Machine-learning estimates, not calculations

Compound, Symmetry, Case, Theory, Remark, Result
bixbyite In2O3, Ia-3, S on the O site paired with Zn replacing an In atom, ML-predicted HSE06, -, pair binding energy (S_O(0) + Zn_In(-1) → S_O–Zn_In(-1)) 0.66 eV
α-GaN, -, 1NN complex of an interstitial Cu atom with Mn substituting for Ga, ML-estimated HSE06, shallow levels aren't counted, +1/0 thermodynamic level (from VBM) 1.39 eV